Machine-learning estimates, not calculations

| Crystal | Space group | Case | Theory | Remark | Result |
|---|---|---|---|---|---|
| CuAu-I ordered In0.5Ga0.5As | #115 | Ta–Al complex (Ta_Ga–Al_In), ordered alloy phase | ML-estimated hybrid DFT (HSE06) | - | binding energy for Al_In⁰ + Ta_Ga⁰ -> (Al_In–Ta_Ga)⁰ (energy cost of separating the pair) 0.01 eV |
| diamond cubic elemental silicon | - | Li–Cu complex (Li_i–Cu_i) | estimated hybrid DFT (HSE06) | - | binding energy for Cu_i⁰ + Li_i⁺ + e⁻ -> (Cu_i–Li_i)⁰ (energy cost of separating the pair) 0.41 eV |
| zinc blende indium monophosphide | - | interstitial Au diffusion, charge state -1 | ML-estimated DFT (r2SCAN) | - | migration barrier 0.74 eV |
| sapphire (aluminum(III) oxide) | - | C–Ba complex (C_Al–Ba_Al) | ML-estimated hybrid DFT (HSE06) | - | binding energy for Ba_Al⁻ + C_Al³⁻ -> (Ba_Al–C_Al)⁴⁻ (energy cost of separating the pair) -0.08 eV |
| zinc blende gallium monophosphide | - | diffusion of Ga-site Li via Ga vacancies, charge state -5 | estimated hybrid DFT (HSE06) | - | migration barrier 1.81 eV |
| hafnium(IV) oxide | #29 | W–Ti complex (W_Hf–Ti_Hf) | surrogate hybrid DFT (HSE06) | shallow levels aren't counted | (6-/8-) charge transition level below the CBM 0.05 eV |
| diamond-cubic carbon | - | interstitial Cu diffusion, charge state -1 | ML-predicted DFT (r2SCAN) | - | migration barrier 2.44 eV |
| 4H-carborundum | #186 | Si–Sb complex (Si_C–Sb_Si) | estimated hybrid DFT (HSE06) | - | binding energy for Sb_Si⁺ + Si_C⁰ -> (Sb_Si–Si_C)⁺ (energy cost of separating the pair) 0.16 eV |
| cubic boron monoarsenide | #216 | F–vacancy complex (F_i–V_B) | surrogate hybrid DFT (HSE06) | shallow levels aren't counted | (+/0) charge transition level above the VBM 0.2 eV |
| wurtzite zinc monoxide | - | Li–Ga complex (Li_i–Ga_Zn) | ML-predicted hybrid DFT (HSE06) | - | binding energy for neutral defects (energy cost of separating the pair) -0.56 eV |
| h-boron nitride | - | Cr–Cl complex (Cr_i–Cl_N) | estimated hybrid DFT (HSE06) | shallow levels aren't counted | (3+/2+) charge transition level above the VBM 1.62 eV |
| hexagonal gallium mononitride | - | Zn–Ti complex (Zn_Ga–Ti_Ga) | ML-predicted hybrid DFT (HSE06) | - | binding energy for Ti_Ga⁺ + Zn_Ga⁻ -> (Ti_Ga–Zn_Ga)⁰ (energy cost of separating the pair) 0.62 eV |